Learned estimates of DFT results for real and hypothetical materials (not calculations).

formula	symmetry	method	reflectance at a wavelength of 450 nm [%]
Mn₄NbAl₃	P4/mmm	ML-r²SCAN	51
NbNi₆Ga	Pm3̄m	ML-r²SCAN	60
Y3MgAl8	R3m	ML-r²SCAN	63
MgPd₃Pt₂	P4/mmm	ML-r²SCAN	62
Ta₃Zn₂SnBiW₂₁	P2/m	ML-r²SCAN+rVV10	53
Sc₂Ag₃Sb₃Se₁₀	Pmmm	ML-r²SCAN	40
Ta10Ti2Mn9GaFeNi	P-6m2	ML-r²SCAN	56
BaAg₁₂	I4/mmm	ML-r²SCAN	71